Approximate values from a learned model for real and hypothetical materials.

1. non-crystalline CaSiTe (atomic ratio Ca:Si:Te = 30:7:63): ML-r2SCAN+rVV10 (remark: a learned potential made the glass) Young's modulus 26.5 GPa
2. triclinic Cu₃PdSbSe₅ (space group P1): ML-r2SCAN+rVV10 ΔHf -0.21 eV/atom
3. tetragonal Rh₂AgGa₃Ti₄ (space group P4̄m2): ML-r2SCAN ΔHf -0.55 eV/atom
4. triclinic Ba₃SrLa₈Ti₄O₂₄ (space group P1̄), (011) facet: ML-r2SCAN+rVV10 ionization energy 5.06 eV
5. Mg(0001) (P6₃/mmc)/Lu₂WO₆(100) (P2/c) stack: ML-r2SCAN+rVV10 with HSE06 band edges (remark: this method failed a lab check) n-type barrier height 0.42 eV
6. triclinic thallium(III) selenide (Tl₂Se₃) (space group P1), point defect V_Se, in the growth that favours it most: ML-r2SCAN+rVV10 with HSE06 band edges (remark: further charges may be stable) defect formation enthalpy with the Fermi energy at midgap 0.57 eV
7. non-crystalline Ta–Hf–Ti–O (19.5 at.% Ta, 7.8 at.% Hf, 2.7 at.% Ti and 69.9 at.% O): ML-r2SCAN with HSE06's shift (remark: a learned potential made the glass; this method failed a lab check) predicted Tauc gap 4.56 eV
8. triclinic Sn₄Mg₃ (space group P1̄), (021̄) facet: ML-r2SCAN workfunction 3.98 eV
9. Ge12H28N4O2As2 (space group P-1): ML-r2SCAN+rVV10 me* 0.90 mₑ
10. monoclinic CaZn₃(P₂O₇)₂ (space group P2₁/c): ML-r2SCAN+U (remark: without LO-TO splitting) highest phonon wavenumber at q = 0 (without LO–TO splitting) 1226 cm^-1
11. Ta-terminated ε-Fe2N-type Ta₂N(101̄1) covered by Pt(001): ML-r2SCAN+rVV10 (remark: this method failed a lab check) work of separation 5.95 J m-2
12. monoclinic Ga₂Si₂O₇ (space group C2/m): ML-r2SCAN high-frequency dielectric constant 3.21
13. monoclinic Lu₂Ge₂TeS₉ (space group Pm), point defect Liᵢ: ML-HSE06 (remark: further charges may be stable) (+1/0) charge transition level above the VBM 2.00 eV
14. cubic MgSc₂Te₄ (space group Fd3̄m): ML-HSE06 high-frequency dielectric constant 7.73
15. rhombohedral Zn₄Se₃S (space group R3m), point defect Li_Zn: ML-HSE06 (remark: further charges may be stable) (0/-1) charge transition level above the VBM 0.07 eV
16. trigonal BaMg₅As₄ (space group P3̄m1): ML-r2SCAN εs 21.1
17. Na₂HgO₂(110) (I4/mmm)/AuZn(110) (Pm3̄m) interface: ML-r2SCAN+rVV10 (remark: this method failed a lab check) work of separation 1.04 J m-2
18. PtAl(100) (P2₁3)/Sr₄As₂O(001) (I4/mmm) stack: ML-r2SCAN+rVV10 with HSE06 band edges (remark: this method failed a lab check) n-type barrier height 0.70 eV
19. hexagonal CuNdMnO₃F (space group P6̄m2): ML-HSE06 (remark: 4f levels left out) predicted energy band gap 1.92 eV
20. monoclinic ZnTiGaAs₃ (space group P2₁), temperature: 300: ML-r2SCAN κL (avg., isotopically pure, 300 K, r2SCAN-BTE) 9.5 W/m-K
21. a-CoFeNiZr (atomic ratio Co:Fe:Ni:Zr = 49:20:20:11): ML-r2SCAN (remark: a learned potential made the glass; the modulus is about 15% above a fully relaxed glass's) Young's modulus 141 GPa
22. triclinic LaMn₂GdTe₂O₁₂ (space group P1̄), (101̄) facet: ML-r2SCAN E_ads of NO (r2SCAN) 1.60 eV
23. YSb(100) (Fm3̄m)/GaN(110) (F4̄3m) stack: ML-r2SCAN+rVV10 with HSE06 band edges (remark: this method failed a lab check) n-type barrier height 0.75 eV
24. 1L MoS₂/Bi(011̄2) interface: ML-r2SCAN+rVV10 rigid work of separation 0.36 J m-2